Cs₂Mo₄O₁₃ [C222₁, #20] / ML-r2SCAN+U / shear modulus: 11.1 GPa
Pm₁₆Hg₇SbSe₈ [P4/mmm, #123] / ML-r2SCAN (remark: 4f levels left out) / predicted energy band gap: 0.00 eV